Machine-learning estimates, not calculations

ML-HSE06 predicts that Si substituting for Hf and an interstitial C atom on neighbouring sites in monoclinic HfO2 (remark: shallow levels aren't counted) has an energy of the -3/-4 transition above the valence band top of 5.53 eV.